Learned estimates of DFT results for materials that may not exist.

orthorhombic Au2O3(010) with a cubic CaS(100) overlayer, lattice match 2 by ML-r2SCAN+rVV10 with HSE06 band edges → valence offset (film less substrate) 0.23 eV
orthorhombic Ta3N5(001) with a hexagonal ZnO(0001)B overlayer by ML-r2SCAN+rVV10 with HSE06 band edges → valence offset (film less substrate) -1.15 eV
monoclinic Cu2SiS3(010) with a fluorite CaF2(110) overlayer by ML-r2SCAN+rVV10 with HSE06 band edges → valence offset (film less substrate) -5.30 eV
cubic TlBr(100) with a TiO2(110) (P42/mnm) overlayer by ML-r2SCAN+rVV10 with HSE06 band edges → valence offset (film less substrate) -2.60 eV
cubic BaO(100) with a defect chalcopyrite ZnAl2Se4(001) overlayer by ML-r2SCAN+rVV10 with HSE06 band edges → valence offset (film less substrate) 0.45 eV
P63/mmc CuScO2(11-22) on Pnna BiNbO4(110) by ML-r2SCAN+rVV10 with HSE06 band edges → valence offset (film less substrate) 1.95 eV
orthorhombic Si2N2O(010) with a cubic AlP(110) overlayer by ML-r2SCAN+rVV10 with HSE06 band edges → valence offset (film less substrate) 1.20 eV
Fm-3m BaS(100) on I-42d CuGaSe2(110) by ML-r2SCAN+rVV10 with HSE06 band edges → valence offset (film less substrate) -1.08 eV